Estimated by a model fitted to DFT

{"compound": "c-In2O3", "system": "F on O's site next to Li on In's site", "method": "ML-predicted HSE06", "binding energy associated with F_O(+1) + Li_In(-1) → F_O–Li_In(0) [eV]": 1.03}
{"compound": "monoclinic HfO2", "space_group": "P21/c", "system": "nearest-neighbour configuration of the Lu-on-Hf substitution and Fe at a site normally held by Hf", "method": "ML-HSE06", "binding energy, neutral complex from neutral partners [eV]": 0.68}
{"compound": "SiGe, ordered as zinc blende (the real alloy is random)", "system": "Al on Ge's site next to interstitial N", "method": "ML-predicted HSE06", "binding energy of the pair in charge state -2 [eV]": -0.05}
{"compound": "4H-SiC", "space_group": "P63mc", "system": "substitutional vanadium impurity at the Si site adjacent to Na in an interstitial position", "method": "ML-estimated HSE", "binding energy (positive if they attract) (Fermi level at the conduction band's bottom) [eV]": 0.92}